Surrogate-model predictions

1. monoclinic HfO2 (P21/c), Ti on Hf's site next to interstitial Cr: surrogate DFT-HSE06 (remark: shallow levels aren't counted) (4+/3+) level's depth below the conduction band minimum 4.44 eV